# Estimates from a network trained on simulations for known or invented materials

ML-DFT-HSE06 gives a (010) slab of TaScO4 (space group P2/c) (from the bulk band edges) a VBM depth below vacuum of 8.13 eV.
ML-DFT-r2SCAN predicts that a (12-32) slab of NdKO2 (space group R-3m) (from the bulk band edges) (remark: 4f levels left out) has a VBM depth below vacuum of 4.04 eV.
ML-DFT-r2SCAN predicts that the (010) surface of Sr2CaUO6 (space group P21/c) (from the bulk band edges) has a VBM depth below vacuum of 6.12 eV.
ML-DFT-HSE06 predicts that a (112) slab of CaGeS3 (space group Pnma) (from the bulk band edges) has a VBM depth below vacuum of 6.52 eV.
ML-r²SCAN+rVV10 gives a (0001) slab of Bi2TeS2 (space group P-6c2) (from the bulk band edges) a VBM depth below vacuum of 5.92 eV.
ML-DFT-HSE06 predicts that a (110) slab of MoSrO4 (space group I4_1/a) (from the bulk band edges) has a VBM depth below vacuum of 8.36 eV.
ML-DFT-HSE06 gives a (001) slab of Zn2CdCaO4 (space group I-42m) (from the bulk band edges) a VBM depth below vacuum of 6.07 eV.
ML-DFT-HSE06 gives a (112) slab of AlInSb2 (space group P-4m2) (from the bulk band edges) a VBM depth below vacuum of 4.99 eV.
ML-DFT-HSE06 gives a (001) slab of C14H19NO3 (space group P2_1) (from the bulk band edges) a VBM depth below vacuum of 5.84 eV.
ML-DFT-r2SCAN predicts that the (001) surface of NaVF6 (space group P42/mcm) (from the bulk band edges) has a VBM depth below vacuum of 10.01 eV.
ML-DFT-HSE06 predicts that a (130) slab of Pa2O5H2 (space group Cmmm) (from the bulk band edges) has a VBM depth below vacuum of 6.54 eV.
ML-DFT-HSE06 predicts that a (100) slab of Ga2ZnS4 (space group I-4) (from the bulk band edges) has a VBM depth below vacuum of 7.86 eV.
ML-DFT-r2SCAN gives a (010) slab of Ag2GaLu8GdO14 (space group P-1) (from the bulk band edges) a VBM depth below vacuum of 4.09 eV.
ML-r²SCAN+rVV10 predicts that a (001) slab of GaCd2RbTe4 (space group I-42m) (from the bulk band edges) has a VBM depth below vacuum of 3.72 eV.
ML-DFT-r2SCAN predicts that a (100) slab of GdGeF7 (space group P2_1/c) (from the bulk band edges) has a VBM depth below vacuum of 10.73 eV.
ML-DFT-HSE06 gives a (10-14) slab of TiSrO3 (space group R-3c) (from the bulk band edges) a VBM depth below vacuum of 7.19 eV.
ML-DFT-HSE06 predicts that a (011) slab of CaCrO6S (space group P2_1/c) (from the bulk band edges) has a VBM depth below vacuum of 7.57 eV.
ML-r²SCAN+rVV10 predicts that a (101) slab of SnScAgTe3 (space group P2_1/m) (from the bulk band edges) has a VBM depth below vacuum of 4.66 eV.
ML-DFT-HSE06 gives a (001) slab of InHg2AgSe4 (space group I-42m) (from the bulk band edges) a VBM depth below vacuum of 5.66 eV.
ML-DFT-r2SCAN gives a (100) slab of Sc4N2Se3 (space group C2/m) (from the bulk band edges) a VBM depth below vacuum of 5.46 eV.
ML-DFT-HSE06 predicts that a (010) slab of CdBaSe2 (space group Cm) (from the bulk band edges) has a VBM depth below vacuum of 5.30 eV.
ML-DFT-HSE06 predicts that a (40-1) slab of Al4MgO7 (space group C2/c) (from the bulk band edges) has a VBM depth below vacuum of 8.88 eV.
ML-DFT-HSE06 predicts that the (0001) surface of InSnSe (space group R-3m) (from the bulk band edges) has a VBM depth below vacuum of 5.00 eV.
ML-DFT-r2SCAN predicts that a (230) slab of WIn2O7 (space group Pc) (from the bulk band edges) has a VBM depth below vacuum of 7.29 eV.
ML-DFT-r2SCAN gives the (101) surface of BeSnAs2 (space group I-42d) (from the bulk band edges) a VBM depth below vacuum of 4.77 eV.
ML-DFT-HSE06 predicts that a (001) slab of MnCuNa2O4 (space group P2/m) (from the bulk band edges) has a VBM depth below vacuum of 2.78 eV.
ML-r²SCAN+rVV10 predicts that the (111) surface of Cs3RbSnO4 (space group P21/c) (from the bulk band edges) has a VBM depth below vacuum of 3.19 eV.
ML-DFT-r2SCAN gives a (100) slab of AlTi3Y2N3O18 (space group C2/c) (from the bulk band edges) a VBM depth below vacuum of 7.79 eV.
ML-DFT-r2SCAN predicts that the (101) surface of In2SiSe (space group I-42d) (from the bulk band edges) has a VBM depth below vacuum of 5.01 eV.
ML-DFT-HSE06 predicts that a (100) slab of Sn3O4F4 (space group P2_1/c) (from the bulk band edges) has a VBM depth below vacuum of 10.30 eV.
ML-DFT-HSE06 predicts that a (110) slab of RhPtF6 (space group P-1) (from the bulk band edges) has a VBM depth below vacuum of 8.63 eV.
ML-DFT-r2SCAN predicts that a (010) slab of B2O3 (space group Pbcn) (from the bulk band edges) has a VBM depth below vacuum of 8.47 eV.